Surrogate-model predictions

ML-predicted r2SCAN+rVV10 gives Ni(001) on top of Ca-terminated CaTiO3(010) (remark: this method failed a lab check: a work of adhesion's change between two substrates) a work of separation of 1.39 J/m².

ML-predicted r2SCAN+rVV10 gives the Im-3m Nb(110)/P6_3/mmc Tc(10-10) interface a work of separation of 5.19 J/m².

ML-predicted r2SCAN+rVV10 predicts that Imm2 Cu2GeTe3(010) on P212121 BaSiO3(001) (remark: this method failed a lab check: work of separation) has a work of separation of 0.33 J/m².

ML-predicted r2SCAN+rVV10 gives the R-3m MoB2(10-14)/P6_3mc MgTe(11-20) interface (remark: this method failed a lab check: work of separation) a work of separation of 1.06 J/m².

ML-predicted r2SCAN+rVV10 gives the Pnnm FeSe2(010)/P2_1 HfZrO4(001) [ferroelectric hafnia (100)] interface a work of separation of 0.77 J/m².

ML-predicted r2SCAN+rVV10 gives the Pnma IrGe(001)/I-4 ZnGa2Se4(100) interface (remark: this method failed a lab check: work of separation) a work of separation of 1.02 J/m².

ML-predicted r2SCAN+rVV10 predicts that the P4_2/mnm IrO2(100)/Pm-3m NbRh3(110) interface has a work of separation of 3.97 J/m².

ML-predicted r2SCAN+rVV10 gives the P3_121 IrGe4(10-10)/Fm-3m Pt(100) interface a work of separation of 3.78 J/m².